At the ML-r2SCAN meta-GGA level, Ca2AgP2AuO8 (space group P-1) shows an elastic stiffness C33 of 124 GPa.
According to ML-r2SCAN meta-GGA, SnNi2Ba (space group Pmmn) has an elastic stiffness C33 of 80 GPa.
According to ML-r2SCAN+U, K2Nb2O5 (space group P42/mmc) has an elastic stiffness C33 of 268 GPa.
At the ML-r2SCAN meta-GGA level, Y8C3FSn4 (space group R-3m) shows an elastic stiffness C33 of 142 GPa.
According to ML-r2SCAN meta-GGA, Pd2Si (space group Pnma) has an elastic stiffness C33 of 251 GPa.
According to ML-r2SCAN+rVV10, H10C17BrN3O (space group P-1) has an elastic stiffness C33 of 28 GPa.
According to ML-r2SCAN meta-GGA, Cu5La4BaO12 (space group P21) has an elastic stiffness C33 of 218 GPa.
At the ML-r2SCAN meta-GGA level, Ru3P2 (space group P-3m1) shows an elastic stiffness C33 of 367 GPa.
At the ML-r2SCAN meta-GGA level, Ga2RuNi3Mn2 (space group P-4m2) shows an elastic stiffness C33 of 223 GPa.
At the ML-r2SCAN meta-GGA level, GaMg3Y2 (space group P63/mmc) shows an elastic stiffness C33 of 101 GPa.
At the ML-r2SCAN+rVV10 level, MnLiB2S4 (space group Fmm2) shows an elastic stiffness C33 of 93 GPa.
According to ML-r2SCAN meta-GGA, ScLiGe2 (space group Pnma) has an elastic stiffness C33 of 126 GPa.
According to ML-r2SCAN meta-GGA, Zr(SO4)2 (space group P21/c) has an elastic stiffness C33 of 86 GPa.
At the ML-r2SCAN meta-GGA level, Al2AgBa (space group R3m) shows an elastic stiffness C33 of 77 GPa.
At the ML-r2SCAN+rVV10 level, Ga2HgTe4 (space group R-3m) shows an elastic stiffness C33 of 41 GPa.
At the ML-r2SCAN+rVV10 and r2SCAN level, InBi2Sb3Te6O3 (space group R3m) shows an elastic stiffness C33 of 35 GPa.
According to ML-r2SCAN meta-GGA, Hf5Zr (space group Cmmm) has an elastic stiffness C33 of 157 GPa.
According to ML-r2SCAN meta-GGA, WFe8 (space group I4/mmm) has an elastic stiffness C33 of 264 GPa.
At the ML-r2SCAN meta-GGA level, NaUO5B (space group P21/c) shows an elastic stiffness C33 of 112 GPa.
According to ML-r2SCAN+U, VPbO3 (space group P4mm) has an elastic stiffness C33 of 50 GPa.
According to ML-r2SCAN+U, Sn2Cr6MgC6O30 (space group P212121) has an elastic stiffness C33 of 116 GPa.
At the ML-r2SCAN meta-GGA level, SrPd2InSi (space group P4/nmm) shows an elastic stiffness C33 of 124 GPa.
According to ML-r2SCAN+rVV10, BaAgAsSe3 (space group P21/m) has an elastic stiffness C33 of 69 GPa.
At the ML-r2SCAN meta-GGA level, Y6F5Ag (space group Immm) shows an elastic stiffness C33 of 120 GPa.
According to ML-r2SCAN+U, ZrCdKF7 (space group Cmcm) has an elastic stiffness C33 of 109 GPa.
At the ML-r2SCAN+rVV10 level, Tl2Te5 (space group C2/m) shows an elastic stiffness C33 of 36 GPa.
At the ML-r2SCAN meta-GGA level, Rh7Ba3B2 (space group R-3m) shows an elastic stiffness C33 of 200 GPa.
According to ML-r2SCAN meta-GGA, Pt5CaSrAs2 (space group P4/mmm) has an elastic stiffness C33 of 171 GPa.
At the ML-r2SCAN+rVV10 level, GaInLiAsS2 (space group Imm2) shows an elastic stiffness C33 of 71 GPa.
According to ML-r2SCAN meta-GGA, CuZnAs4 (space group P2/m) has an elastic stiffness C33 of 113 GPa.
At the ML-r2SCAN meta-GGA level, SnCr3Zn4Mg4 (space group P-3m1) shows an elastic stiffness C33 of 124 GPa.
According to ML-r2SCAN+rVV10, YBaTeSe (space group R3m) has an elastic stiffness C33 of 83 GPa.